Surrogate-model predictions for real and hypothetical materials

compound  space group  system  method  result
trigonal NaSi<sub>2</sub>O<sub>3</sub>  P-3m1  -  ML-r²SCAN  cohesive energy 5.42 eV/atom
orthorhombic Nb<sub>2</sub>AlB<sub>2</sub>  Pmm2  -  ML-r²SCAN  reflectance (550 nm) 47.6 %
hexagonal Ta<sub>6</sub>NiAl<sub>2</sub>  P-62m  -  ML-r²SCAN  daylight through a 10 nm film 19.3 %
orthorhombic Ba<sub>3</sub>Al<sub>2</sub>N<sub>4</sub>  Pnnm  T = 300 K  ML-r²SCAN+rVV10  frequency below which heat is carried (50%) 93 cm-1